Predictions of a model fitted to DFT for possibly hypothetical materials (not first-principles results)

crystal  method  remark  effective work of adhesion min(W$_{sep}$, 2γ_metal) [J/m²]
Pt(111)/NbSi$_{2}$(0001) (C40 type)  ML-r2SCAN+rVV10  this method failed a lab check  4.3
Pt3Sn(111) on Si2N2O(110) (sinoite structure)  ML-r2SCAN+rVV10  this method failed a lab check  1.9